Crystal	Symmetry	Case	Functional	Remark	Result
tetragonal Ta10CrCN7	P4mm	-	ML-r2SCAN	-	shear modulus G 190 GPa
(114) tetragonal MgHgNb surface	I4/mmm	-	ML-PBEsol	-	γ_surf 1.3 J m-2
orthorhombic IrSe2 (iridium diselenide)	Pnma	-	ML-r2SCAN	-	electron band mass 1.0 m_0
1L-h-BN supported on PtTe2	-	-	ML-r²SCAN+rVV10	-	unrelaxed interfacial cleavage energy 0.3 J m-2
orthorhombic CaTi2NiIr2Al3	Amm2	-	ML-r2SCAN	-	compression modulus 139 GPa
Ga4Si3BPd16	Pnma	Pd and Si on each other's sites, charge: 0	ML-r2SCAN	-	formation energy of a close antisite pair 2.1 eV
orthorhombic Hf3Ni2Ru	Cmmm	-	ML-r2SCAN	-	predicted VBM–CBM gap 0.0 eV
diamond(111) with a TaRu overlayer	-	-	ML-r2SCAN	-	interface energy 3.0 J m-2
tetragonal Nb5W4Mn	P4/mmm	-	ML-r2SCAN	-	formation enthalpy 0.0 eV/atom
rhombohedral Mg2Ir3Ge2	R-3m	-	ML-r2SCAN	-	plasma energy ħω_p 4.8 eV
triclinic GeClF	P1	-	ML-r²SCAN+rVV10	-	electron band mass 1.0 m_0
tetragonal KRbUO4	I4mm	-	ML-HSE06	-	predicted VBM–CBM gap 3.9 eV
HfTiSn2O6	R3m	(10-11) surface, from the bulk band edges	ML-r2SCAN	-	IP 5.6 eV
cubic BaMg3Sc2Ta2O12	Pn-3	-	ML-r2SCAN	without LO-TO splitting	ω_max(Γ) 804 1/cm
(112) orthorhombic Li5NAt2 surface	Immm	-	ML-r2SCAN	-	IP 4.2 eV
(100) tetragonal Sc5AgSn2 surface	I4/mcm	-	ML-r2SCAN	-	γ_surf 1.2 J m-2